ML estimates for possibly hypothetical materials (not simulated directly):

| compound | functional | remark | Young's modulus of elasticity [GPa] |
|---|---|---|---|
| amorphous Sn63Ge25Ba12 oxide | ML-r²SCAN+rVV10 | a learned potential made the glass | 91 |
| a-Sc13.4Zn11.9Hf7.5Ti6.7O60.5 | ML-r²SCAN+rVV10 | a learned potential made the glass | 125 |
| amorphous Al56N35O9 at 2.196 g/cm³ | ML-r²SCAN+rVV10 | a learned potential made the glass | 196 |
| amorphous Nb57Zr37Mo6 oxide | ML-r²SCAN+rVV10 | a learned potential made the glass | 88 |
| amorphous C49B51 at 2.582 g/cm³ | ML-r²SCAN+rVV10 | a learned potential made the glass | 372 |
| amorphous Zn61Ge18Mg16Sn5 oxide | ML-r²SCAN+rVV10 | a learned potential made the glass | 95 |
| a-GeSbSe (atomic ratio Ge:Sb:Se = 19:42:39) | ML-r²SCAN+rVV10 | a learned potential made the glass | 26.8 |
| a-Nb22Zr7.7O70.3 | ML-r²SCAN+rVV10 | a learned potential made the glass | 81 |